# Neural-network predictions (not first-principles results)

Within ML-DFT (r2SCAN), amorphous P2O5/Bi2O3-doped SiO2 (16.1 mol% P2O5 and 8.1 mol% Bi2O3) (remark: a learned potential made the glass) is found to have a low-frequency dielectric constant of 5.63. Within ML-DFT (r2SCAN), amorphous Co70H30 at 2.272 g/cm³ (remark: a learned potential made the glass) is found to have a low-frequency dielectric constant of 13.9. a-Al2O3-SiO2-La2O3-Y2O3 (27.6 mol% SiO2, 12.1 mol% La2O3 and 7.8 mol% Y2O3, balance Al2O3) was studied in ML-DFT (r2SCAN) (remark: a learned potential made the glass), where its low-frequency dielectric constant equals 10.8. Within ML-DFT (r2SCAN), a-Ga0.59Si0.33B0.08OxNy (N/(N+O) = 0.25) (remark: a learned potential made the glass) is found to have a low-frequency dielectric constant of 9.0. Within ML-DFT (r2SCAN), amorphous Ta48Hf31H16B5 oxide (remark: a learned potential made the glass) is found to have a low-frequency dielectric constant of 16.3. Within ML-DFT (r2SCAN), a-In0.79Sn0.21O1.605 (remark: a learned potential made the glass) is found to have a low-frequency dielectric constant of 16.0. Within ML-DFT (r2SCAN), a-As14Se49Te37 (remark: a learned potential made the glass) is found to have a low-frequency dielectric constant of 20.8. Within ML-DFT (r2SCAN), a-CaO-MgO-In2O3-Ga2O3 (44.6 mol% MgO, 5.4 mol% In2O3 and 3.3 mol% Ga2O3, balance CaO) (remark: a learned potential made the glass) is found to have a low-frequency dielectric constant of 12.5.